Estimates for ideal, clean interfaces

{"formula": "niobium-tin (110) (Pm3̄n) with a diiron boride (001) (I4/mcm) overlayer", "xc": "estimated r2SCAN+rVV10", "separation work [J m⁻²]": 4.62}
{"formula": "barium hexafluorosilicate (112̄0) (R3̄m) with a bismuth ruthenate (111) (Fd3̄m) overlayer", "xc": "estimated r2SCAN+rVV10", "remark": "this method failed a lab check: work of separation", "separation work [J m⁻²]": 0.52}
{"formula": "SmSI (0001) (R3̄m) with a ruthenium ditelluride (111) (Pa3̄) overlayer", "xc": "estimated r2SCAN+rVV10", "separation work [J m⁻²]": 0.22}
{"formula": "I4/mcm Fe2B(101) on P4/nmm ThOTe(001)", "xc": "estimated r2SCAN+rVV10", "remark": "this method failed a lab check: work of separation", "separation work [J m⁻²]": 1.05}
{"formula": "NdHg (110) (Pm3̄m) with a pentamolybdenum trisilicide (110) (I4/mcm) overlayer", "xc": "estimated r2SCAN+rVV10", "separation work [J m⁻²]": 2.56}
{"formula": "Pm-3m Sr3BiN(100) on I41/a CaWO4(001)", "xc": "estimated r2SCAN+rVV10", "separation work [J m⁻²]": 1.4}
{"formula": "Rb₂PtS₂ (011) (Immm) with a Zr₅Te₆ (101̄1) (P3̄m1) overlayer", "xc": "estimated r2SCAN+rVV10", "remark": "this method failed a lab check: work of separation", "separation work [J m⁻²]": 0.39}
{"formula": "niobium diselenide (0001) (P6₃/mmc) with a carbon (0001) (P6₃/mmc) overlayer", "xc": "estimated r2SCAN+rVV10", "separation work [J m⁻²]": 0.33}
{"formula": "tungsten (111) (Pm3̄n) with a zirconium ditelluride (0001) (P3̄m1) overlayer", "xc": "estimated r2SCAN+rVV10", "separation work [J m⁻²]": 2.23}
{"formula": "pentatitanium trisilicide (101̄1) (P6₃/mcm) with a cobalt (111) (Fm3̄m) overlayer", "xc": "estimated r2SCAN+rVV10", "separation work [J m⁻²]": 4.09}
{"formula": "I4/mmm Pt2Si(101) on I4/m Ti5Te4(100)", "xc": "estimated r2SCAN+rVV10", "separation work [J m⁻²]": 0.98}
{"formula": "thorium (110) (Fm3̄m) with a ruthenium (101̄1) (P6₃/mmc) overlayer", "xc": "estimated r2SCAN+rVV10", "separation work [J m⁻²]": 3.97}